Estimated by a model fitted to DFT

Q: What does ML-predicted HSE06 give for a nearest-neighbor pair of substitutional Mo on the Hf sublattice and Be substituting for Hf in monoclinic HfO2 (space group P21/c) (remark: shallow levels aren't counted)?
A: The location of ε(-1/-2) above the valence band edge is 3.81 eV.

Task: estimate the estimated HSE06 result for one P atom in place of a host Si atom with the Pt_Si substitutional defect as its nearest neighbour in 4H-SiC (remark: shallow levels aren't counted).
Answer: transition level above valence band (0/-1) 2.13 eV

Q: What does surrogate HSE06 give for K at an interstitial site next to a single Na atom replacing Ca in CaF2 (space group Fm-3m) (remark: shallow levels aren't counted)?
A: The ε(+1/0) referenced to the valence band edge is 0.78 eV.

Task: estimate the ML-HSE06 result for the Fe_B-Na_B pair in cubic BN (remark: shallow levels aren't counted).
Answer: -2/-3 level, VBM-referenced 5.42 eV

Task: estimate the ML-predicted HSE06 result for the first-neighbour pair formed by F at an interstitial site and the C_N substitutional defect in wurtzite GaN (remark: shallow levels aren't counted).
Answer: position of the +4/+2 level above the VBM 0.36 eV

Q: What does ML-estimated HSE06 give for Fe at an interstitial site with Nb substituting for Al as its nearest neighbour in wurtzite AlN (space group P63mc) (remark: shallow levels aren't counted)?
A: The transition level for -1/-2 relative to the VBM is 5.45 eV.

Q: What does ML-predicted HSE06 give for P at an O site paired with a vacancy on the In site in bixbyite In2O3 (space group Ia-3) (remark: shallow levels aren't counted)?
A: The ε(+1/0) − E_V is 2.46 eV.

Q: What does estimated HSE06 give for the Ca_Sc substitutional defect paired with Mn substituting for Sc at nearest-neighbour distance in bixbyite Sc2O3 (remark: shallow levels aren't counted)?
A: The transition level above valence band (+2/+1) is 0.22 eV.